Machine-learning estimates for known or invented materials

compound; space group; system; functional; remark; result
Si/Si0.21875Ge0.65625Sn0.125 heterostructure grown on Si(110); -; -; ML-HSE06 + spin-orbit coupling; this method failed a lab check; conduction band offset Ec(Si0.21875Ge0.65625Sn0.125) − Ec(Si) -0.12 eV
tetragonal Ac1 Ba1 Cr1 O4; No. 107; -; ML-HSE06, on the structure from r²SCAN+U; -; electronic part of the relative permittivity (εel) 4.42
Pd(111)/single-layer GeS; -; -; ML-r²SCAN+rVV10 with HSE06 band edges; this method failed a lab check; ΦBn 1.07 eV
Ba2NiO3; Immm; (100) surface; ML-r²SCAN+rVV10; -; surface energy σ 0.69 J m-2
orthorhombic Mo1 N4 Ra3; No. 61; at T = 300 K; ML-r2SCAN meta-GGA; -; kL (no isotope scattering) 0.89 W/(m K)
Pd(111)/single-layer MoS2; -; -; ML-r²SCAN+rVV10 with HSE06 band edges; this method failed a lab check; ΦBn 0.93 eV
Pd(111) bonded to Ta3N5(110) (pseudobrookite structure); -; -; ML-r²SCAN+rVV10 with HSE06 band edges; -; ΦBn 0.81 eV
Pb(111) on BaF2(111) (fluorite structure); -; -; ML-r²SCAN+rVV10 with HSE06 band edges; -; ΦBn 3.37 eV